Estimates for ideal, clean interfaces

ML-predicted r²SCAN+rVV10 predicts that Sr₃Sn₂O₇ (100) (Cmcm) on a LaOCl (001) (P4/nmm) substrate has a work of separation (WoS) of 0.58 J/m². ML-predicted r²SCAN+rVV10 gives RuAl (100) (Pm3̄m) on a RuSi (100) (P2₁3) substrate (remark: this method failed a lab check: work of separation) a work of separation (WoS) of 4.94 J/m². ML-predicted r²SCAN+rVV10 predicts that LaZn₅ (101̄0) (P6/mmm) on a HfS₂ (0001) (P3̄m1) substrate (remark: this method failed a lab check: work of separation) has a work of separation (WoS) of 1.22 J/m². ML-predicted r²SCAN+rVV10 predicts that Pd₂B (010) (Pnnm) on a PdSb₂ (111) (Pa3̄) substrate has a work of separation (WoS) of 2.44 J/m². ML-predicted r²SCAN+rVV10 predicts that Ta₂C (0001) (P3̄m1) on a Cr₃C₂ (101) (Pnma) substrate has a work of separation (WoS) of 5.21 J/m². ML-predicted r²SCAN+rVV10 predicts that Ni₃Si (111) (Pm3̄m) on a ScPt₃ (111) (Pm3̄m) substrate has a work of separation (WoS) of 3.86 J/m². ML-predicted r²SCAN+rVV10 gives Mo₅Ge₃ (101) (I4/mcm) on a Zn₂PN₃ (100) (Cmc2₁) substrate (remark: this method failed a lab check: work of separation) a work of separation (WoS) of 2.06 J/m². ML-predicted r²SCAN+rVV10 gives LiPd (0001) (P6̄m2) on a Pd₃Sn (111) (Pm3̄m) substrate a work of separation (WoS) of 2.85 J/m². ML-predicted r²SCAN+rVV10 gives LaAsTe (001) (Pnma) on an Ag₂BaS₂ (0001) (P3̄m1) substrate a work of separation (WoS) of 1.03 J/m². ML-predicted r²SCAN+rVV10 predicts that Fd-3m SrPd2(111) on Pm-3m RuAl(100) has a work of separation (WoS) of 2.76 J/m². ML-predicted r²SCAN+rVV10 predicts that ScSb (100) (Fm3̄m) on a CsAu (110) (Pm3̄m) substrate (remark: this method failed a lab check: work of separation) has a work of separation (WoS) of 0.63 J/m². ML-predicted r²SCAN+rVV10 gives Pd₂Si (101̄0) (P6̄2m) on a NbTe₄ (110) (P4/mcc) substrate a work of separation (WoS) of 1.24 J/m². ML-predicted r²SCAN+rVV10 gives the ZrSiO₄ (100) (zircon structure)/Al₃Sc (111) interface (remark: this method failed a lab check: a work of adhesion's change between two substrates) an interfacial cleavage energy of 1.09 J/m². ML-predicted r²SCAN+rVV10 predicts that I-42m Cu2CdGeTe4(001) on I-42d CuInTe2(001) has a work of separation (WoS) of 0.65 J/m². ML-predicted r²SCAN+rVV10 predicts that Im-3m Fe(100) on Pnma Cr3C2(001) has a work of separation (WoS) of 5.61 J/m². ML-predicted r²SCAN+rVV10 predicts that TaNi₃ (010) (Pmmn) on a PbF₄ (001) (I4/mmm) substrate (remark: this method failed a lab check: work of separation) has a work of separation (WoS) of 6.22 J/m².